Properties predicted by machine learning (not calculations).

Calculations on a-SbSe (atomic ratio Sb:Se = 38:62) with ML-HSE06 (remark: a learned potential made the glass) yield an estimated band gap excluding tail states of 1.69 eV.
With ML-r²SCAN, we obtain for the (0001) surface of HfNbInC (space group P63/mmc) an E_surf of 1.91 J m⁻².